Ba₂BeB₁₀ [Pbam]; ML-r2SCAN meta-GGA; CIELAB lightness L* 64.9
Zr2Au2In [P213]; ML-r2SCAN meta-GGA; Poisson's ratio (μ) 0.341
Ga₇YP₈ [F4̄3m]; ML-r2SCAN and r2SCAN+rVV10; highest polar LO phonon frequency 396 cm-1
Y2Ge8Ti [P4/mmm]; ML-r2SCAN meta-GGA; product of bulk resistivity and mean free path (ρ0λ) along the optimal axis 12.0 ×10⁻¹⁶ Ω m²
SrCaTi₂O₆ [Imm2]; ML-HSE06 hybrid DFT; predicted direct gap Eg,dir with spin-orbit coupling included 3.84 eV
B₉H₁₂Br₂CuS₄O₃ [P1̄]; ML-r2SCAN+rVV10; net magnetization 0.000 μB/atom
Ca₂Ge [Pnma], Ga on the Ge site, in the growth that favours it most; ML-r2SCAN with HSE06 band edges (remark: further charges may be stable); formation energy (charge 0, Fermi level at VBM) 0.30 eV
CuZnRhF₆ [P4₂nm]; ML-r2SCAN shifted to the HSE06 gap; optical constant n at 589 nm 1.55